Surrogate-model predictions

| Formula | Method | Remark | Work of separation per unit area [J/m^2] |
|---|---|---|---|
| Pnma CoB(210) on Pnma LaScO3(100) | ML-r2SCAN+rVV10 | this method failed a lab check: work of separation | 1.4 |
| YGe (111)/Mo2GaC (0001) stack | ML-r2SCAN+rVV10 | - | 3.6 |
| actinium (100)/Co2FeGa (100) stack | ML-r2SCAN+rVV10 | - | 2.9 |
| titanium trialuminide (001)/platinum manganese (001) stack | ML-r2SCAN+rVV10 | - | 4.6 |
| P63/mmc NbSe2(0001) on Fm-3m RbCl(100) | ML-r2SCAN+rVV10 | this method failed a lab check: work of separation | 0.2 |
| trinickel diselenide (11-20)/Fe3Al2Si4 (010) stack | ML-r2SCAN+rVV10 | - | 3.8 |
| RbTmS2 (10-14)/silver gallium telluride (110) stack | ML-r2SCAN+rVV10 | - | 0.5 |
| Zr3Te (110)/copper niobium sulfide (110) stack | ML-r2SCAN+rVV10 | this method failed a lab check: work of separation | 2.9 |